{"formula": "Y2W2Ni", "sg": "I4/mmm", "xc": "ML-DFT (r2SCAN)", "inverse volume compressibility [GPa]": 116}
{"formula": "Pt3V2Ti3Se15S", "sg": "P2/m", "xc": "ML-r2SCAN+rVV10", "inverse volume compressibility [GPa]": 32}